crystal; symmetry; functional; predicted band gap [eV]
SrCaSi4O10; P4/ncc; ML-HSE; 6.4
Y2GeTe4S; Pbcm; ML-HSE; 0.6
CsCa2Br5; Immm; ML-HSE; 5.3
Rh2MoO6; P42/mnm; ML-HSE; 0.3
Sr4Nb2O9; P-3m1; ML-HSE; 5.0
La2YCu4Se5; Pmm2; ML-HSE; 0.0
Cu4HgGe2S7; Cc; ML-GW (G0W0@r²SCAN); 0.6
Ca2AlGaB6O14; C2/c; ML-HSE; 7.2